Machine-learning estimates for known or invented materials (not simulated directly).

With ML-r²SCAN, we obtain for Na$_2$CuAs (Cmcm) (300 K) a phonon frequency at which cumulative κ$_{lat}$ reaches 90% of the total of 137 cm-1.
With ML-r²SCAN+rVV10, we obtain for Bi6MnTe10 (R-3m) (at 300 K) a phonon frequency at which cumulative κ$_{lat}$ reaches 90% of the total of 78 cm-1.
Calculations on Cd$_2$SnAs$_4$ (C2/c) (300 K) with ML-r²SCAN+rVV10 yield a phonon frequency at which cumulative κ$_{lat}$ reaches 90% of the total of 72.7 cm-1.
Calculations on RbNaPrTaO5 (P4/nmm) (at 300 K) with ML-r²SCAN yield a phonon frequency at which cumulative κ$_{lat}$ reaches 90% of the total of 278 cm-1.
Calculations on PbCr$_2$O$_4$ (Pm) (300 K) with ML-r²SCAN+U yield a phonon frequency at which cumulative κ$_{lat}$ reaches 90% of the total of 356 cm-1.
Calculations on ScAgSn$_4$Se$_3$S$_3$ (P$\bar{3}$) (300 K) with ML-r²SCAN+rVV10 yield a phonon frequency at which cumulative κ$_{lat}$ reaches 90% of the total of 131 cm-1.
With ML-r²SCAN, we obtain for RuS$_2$ (Pa$\bar{3}$) (300 K) a phonon frequency at which cumulative κ$_{lat}$ reaches 90% of the total of 230 cm-1.
Calculations on HfNiGe (F-43m) (at 300 K) with ML-r²SCAN yield a phonon frequency at which cumulative κ$_{lat}$ reaches 90% of the total of 147 cm-1.
Calculations on SrSc2Si3O10 (P21/m) (at 300 K) with ML-r²SCAN yield a phonon frequency at which cumulative κ$_{lat}$ reaches 90% of the total of 224 cm-1.
With ML-r²SCAN+rVV10, we obtain for Ba3Bi2As3C3S17 (P-1) (at 300 K) a phonon frequency at which cumulative κ$_{lat}$ reaches 90% of the total of 74.4 cm-1.
With ML-r²SCAN+U, we obtain for SnMo$_3$P$_2$O$_{13}$ (R$\bar{3}$) (300 K) a phonon frequency at which cumulative κ$_{lat}$ reaches 90% of the total of 303 cm-1.
With ML-r²SCAN+rVV10, we obtain for BaCaHgSb2 (Cmc21) (at 300 K) a phonon frequency at which cumulative κ$_{lat}$ reaches 90% of the total of 88 cm-1.
Calculations on C$_6$H$_{14}$ClNO (P2$_1$) (300 K) with ML-r²SCAN yield a phonon frequency at which cumulative κ$_{lat}$ reaches 90% of the total of 132 cm-1.
With ML-r²SCAN, we obtain for tetragonal Na2RuF6 (P42/mnm) (temp. 300 K) a phonon frequency at which cumulative κ$_{lat}$ reaches 90% of the total of 166 cm-1.
Calculations on Y$_2$Th$_4$SnSe$_{12}$ (C2/m) (300 K) with ML-r²SCAN yield a phonon frequency at which cumulative κ$_{lat}$ reaches 90% of the total of 89 cm-1.
With ML-r²SCAN, we obtain for YDyO$_3$ (Pnma) (300 K) a phonon frequency at which cumulative κ$_{lat}$ reaches 90% of the total of 363 cm-1.
Calculations on K$_3$LuV$_2$O$_8$ (P2$_1$/m) (300 K) with ML-r²SCAN yield a phonon frequency at which cumulative κ$_{lat}$ reaches 90% of the total of 287 cm-1.
Calculations on AgCrSnSe$_4$ (Imma) (300 K) with ML-r²SCAN yield a phonon frequency at which cumulative κ$_{lat}$ reaches 90% of the total of 92 cm-1.
With ML-r²SCAN+rVV10, we obtain for Te$_2$SeO$_7$ (Pmn2$_1$) (300 K) a phonon frequency at which cumulative κ$_{lat}$ reaches 90% of the total of 203 cm-1.
With ML-r²SCAN+U, we obtain for LiCrW2O8 (C2/c) (at 300 K) a phonon frequency at which cumulative κ$_{lat}$ reaches 90% of the total of 238 cm-1.
Calculations on AgMg$_2$ScS$_4$ (Cm) (300 K) with ML-r²SCAN yield a phonon frequency at which cumulative κ$_{lat}$ reaches 90% of the total of 239 cm-1.
With ML-r²SCAN, we obtain for Ba$_6$Fe(CN$_2$)$_2$N$_3$ (P2$_1$2$_1$2) (300 K) a phonon frequency at which cumulative κ$_{lat}$ reaches 90% of the total of 114 cm-1.
With ML-r²SCAN+rVV10, we obtain for Na$_3$InO$_3$ (P2$_1$/c) (300 K) a phonon frequency at which cumulative κ$_{lat}$ reaches 90% of the total of 164 cm-1.
Calculations on AgInO(SeO$_4$) (C2/c) (300 K) with ML-r²SCAN yield a phonon frequency at which cumulative κ$_{lat}$ reaches 90% of the total of 279 cm-1.